ML estimates for possibly hypothetical materials (not simulated directly)

According to ML-HSE06 + SOC, the In0.125Al0.25Ga0.625Sb/Al0.5625In0.4375Sb interface (substrate: In0.625Al0.375As(001)) (remark: this method failed a lab check) has an electron barrier from In0.125Al0.25Ga0.625Sb into In0.4375Al0.5625Sb of -0.03 eV.